Surrogate-model predictions

[ML-predicted HSE06] silicon, interstitial Mn atom directly beside the H_i defect (remark: shallow levels aren't counted): energy of the +1/0 transition above the valence band top = 0.67 eV
[ML-predicted HSE06] monoclinic ZrO2, P on Zr's site next to interstitial F (remark: shallow levels aren't counted): +2/+1 ionization level above the VBM = 0.39 eV
[ML-predicted HSE06] HfZrO4 in Pc, 1NN complex of substitutional B on the Hf site with Sb at a site normally held by Zr, an ordered alloy (remark: shallow levels aren't counted): -2/-4 ionization level above the VBM = 5.35 eV
[ML-predicted HSE06] low quartz (SiO2), interstitial Cu next to interstitial K (remark: shallow levels aren't counted): ε(+3/+2) referenced to the valence band edge = 0.94 eV
[ML-predicted HSE06] polar orthorhombic HfO2, first-neighbour pair formed by I occupying one O site and Mg on the Hf sublattice (remark: shallow levels aren't counted): location of ε(+1/-1) above the valence band edge = 1.7 eV